Surrogate-model predictions for materials that may not exist (not first-principles results):

[ML-r2SCAN+rVV10] Te₅₄Sb₃₈Si₈ glass (remark: a learned potential made the glass): ΔE_f = 0.03 eV/atom
[ML-HSE06 hybrid DFT] SrMgO2 (Cmcm, orthorhombic): optical permittivity ε_opt = 3.11
[ML-r2SCAN meta-GGA] Zr6IrSn (Pmmm, orthorhombic): modulus of rigidity = 43.7 GPa
[ML-HSE06 hybrid DFT] LaScSnSe2S (R3m, rhombohedral): estimated energy gap = 0.56 eV
[ML-r2SCAN+rVV10] CoSi2 (110)/1L Bi2Se3 junction: energy per unit area to separate the interface into unrelaxed slabs = 1.50 J/m2
[ML-r2SCAN+rVV10 with HSE06 band edges] Ti2CCl2/1L HfS2 junction (remark: this method failed a lab check): electron barrier height = 0.25 eV
[ML-r2SCAN+rVV10 with HSE06 band edges] Sr2CeThAs4 (P2/m, monoclinic), Gd(Sr) defect, in the growth that favours it most (remark: further charges may be stable): formation energy for E_F in the middle of the band gap = -0.26 eV
[ML-r2SCAN+rVV10] amorphous Ta68Ge28Ga4 oxide (remark: a learned potential made the glass): mass density ρ_m = 6.46 g cm⁻³